Estimated by a model fitted to DFT

Formula; Method; Remark; Result
rhombohedral RbLuSe2(11-20) on top of tetragonal BaTiO3(100); ML-estimated r2SCAN+rVV10; -; work of interfacial separation 0.94 J/m²
cubic RbI(100) on top of tetragonal SrCu2O2(100); ML-estimated r2SCAN+rVV10; -; work of interfacial separation 0.53 J/m²
B2 ErMg(111) on top of C15 LuIr2(111); ML-estimated r2SCAN+rVV10; -; work of interfacial separation 4.57 J/m²
P63/mmc Mo2GaC(0001) on Fd-3m C(100); ML-estimated r2SCAN+rVV10; this method failed a lab check: work of separation; work of interfacial separation 5.45 J/m²
cubic Yb(100) on top of matlockite-type PbBrF(001); ML-estimated r2SCAN+rVV10; this method failed a lab check: work of separation; work of interfacial separation 0.54 J/m²
hexagonal Ti2AlC(0001) on top of cubic YPd3(100); ML-estimated r2SCAN+rVV10; -; work of interfacial separation 4.64 J/m²
orthorhombic Ag3Sn(001) on top of cubic ZrC(100); ML-estimated r2SCAN+rVV10; -; work of interfacial separation 1.61 J/m²
cubic ZnGa2O4(100) on top of orthorhombic Ba2PdF6(100); ML-estimated r2SCAN+rVV10; -; work of interfacial separation 2.06 J/m²
Zr(0001) in contact with Pb-terminated PbTiO3(100); ML-estimated r2SCAN+rVV10; this method failed a lab check: a work of adhesion's change between two substrates; work of separation (WoS) 1.93 J/m²
P63/mmc Pr(0001) on Fddd TiSi2(001); ML-estimated r2SCAN+rVV10; -; work of interfacial separation 2.75 J/m²
α-Pt2Si(101) on top of orthorhombic AgCuS(100); ML-estimated r2SCAN+rVV10; this method failed a lab check: work of separation; work of interfacial separation 1.54 J/m²
W(110) in contact with ScPO4(100); ML-estimated r2SCAN+rVV10; this method failed a lab check: a work of adhesion's change between two substrates; work of separation (WoS) 1.01 J/m²
tetragonal FePt(100) on top of trigonal HfS2(0001); ML-estimated r2SCAN+rVV10; this method failed a lab check: work of separation; work of interfacial separation 1.38 J/m²
fcc Ag(111) on top of L12 NbIr3(111); ML-estimated r2SCAN+rVV10; -; work of interfacial separation 3.37 J/m²
I41/amd ThSiO4(100) on P63/mmc MoTe2(0001); ML-estimated r2SCAN+rVV10; -; work of interfacial separation 0.4 J/m²
orthorhombic PdSe2(001) on top of cubic ZrOS(100); ML-estimated r2SCAN+rVV10; -; work of interfacial separation 0.87 J/m²
cubic BaNbO3(110) on top of tetragonal YSi2(001); ML-estimated r2SCAN+rVV10; -; work of interfacial separation 1.14 J/m²
Cmcm TiSi2(001) on Pm-3m LaPd3(110); ML-estimated r2SCAN+rVV10; -; work of interfacial separation 3.3 J/m²
cubic YPd3(111) on top of cubic ScAl3(111); ML-estimated r2SCAN+rVV10; -; work of interfacial separation 3.39 J/m²
hexagonal Ni3N(10-11) on top of TiSi2(021) (Cmcm); ML-estimated r2SCAN+rVV10; -; work of interfacial separation 4.23 J/m²
Pb(111) on NiSi2(111) (fluorite structure); ML-estimated r2SCAN+rVV10; this method has passed no lab check, and failed one on pairs that react; work of separation (WoS) 1.25 J/m²
P63/mmc Hf3Al3C5(0001) on P63/mmc Ru2B3(10-10); ML-estimated r2SCAN+rVV10; -; work of interfacial separation 3.6 J/m²
tetragonal TiAl3(001) on top of orthorhombic Y3TaO7(010); ML-estimated r2SCAN+rVV10; this method failed a lab check: work of separation; work of interfacial separation 1.25 J/m²
bcc Ta(110) on top of trirutile Bi2MgO6(100); ML-estimated r2SCAN+rVV10; this method failed a lab check: work of separation; work of interfacial separation 6.33 J/m²